Properties predicted by machine learning for possibly hypothetical materials

According to ML-r²SCAN+rVV10, InSe (0001) (P6$_3$/mmc) on an As$_2$Te$_3$ (001) (C2/m) substrate (remark: this method failed a lab check) has an ideal work of separation (W$_{sep}$) of 0.23 J m-2.

According to ML-r²SCAN, amorphous Zr90Sr5Ba5 oxide (remark: a learned potential made the glass) has a static relative permittivity of 22.4.

According to ML-r²SCAN+rVV10, the CuPd (110)–LaPO$_4$ (010) (monazite type) interface (remark: this method failed a lab check) has a separation work of 0.69 J m-2.

At the ML-HSE level, Ba2GeS2Se2 (P21/m) shows an ion-clamped dielectric constant of 4.86.

According to ML-r²SCAN, orthorhombic BiTi$_4$Hf$_4$N$_5$(011) (#66) has a surface energy σ of 1.62 J m-2.

According to ML-r²SCAN, CdHf on a-ZrO$_2$ (remark: a learned potential made the glass) has a rigid work of separation of 2.24 J m-2.

At the ML-r²SCAN level, monoclinic Nb$_8$Sr$_4$Si$_2$O$_{15}$ (#14) shows an E$_f$ of -2.72 eV/atom.

At the ML-r²SCAN with HSE06's shift level, melt-quenched amorphous Bi$_{66}$Ti$_{34}$ (remark: a learned potential made the glass; this method failed a lab check) shows a predicted E$_g$ (Tauc) of 1.51 eV.

According to ML-r²SCAN+rVV10, orthorhombic MgCaNa$_2$Sb$_2$ (#26) has an effective mass of electrons of 0.36 m₀.

According to ML-r²SCAN+rVV10 with HSE06 band edges, the Bi (0001)–Hf-terminated SrHfO$_3$ (010) (orthorhombic perovskite type) interface has an n-SBH of 3.12 eV.

At the ML-r²SCAN+rVV10 level, orthorhombic GaZnSc (#62) shows an incompressibility of 94 GPa.

According to ML-r²SCAN+U, monoclinic Cr$_3$CuO$_8$ (#12) (remark: without LO-TO splitting) has a highest Γ-point phonon frequency of 941 cm^-1.